All values below are estimates from a machine-learned model of what the named method would give, not calculations or measurements. Some random noise has been added.

Entry for the V_N defect and one Sc atom in place of a host Si atom on neighbouring sites in orthorhombic Si2N2O: ML-HSE06 neutral-pair binding energy (positive when the pair is more stable than its separate neutral parts) = about 3.02 eV.
Here the binding energy (drop in energy from two distant neutral defects to one neutral pair) for the S-on-O substitution and the Ta_i defect in adjacent positions in the anatase TiO2 lattice is given by ML-HSE06 as 0.1 eV.
Density functional theory with ML-HSE06 puts the binding energy (separated minus paired, all defects neutral) for P substituting for O next to the Hf_i defect in α-quartz SiO2 at 5.2 eV.
The ML-HSE06 number for the defect-pair binding energy (all species neutral, positive for attraction) of one H atom adsorbed on the sheet and As at a site normally held by S in adjacent positions in the monolayer MoS2 lattice is 2.41 eV.
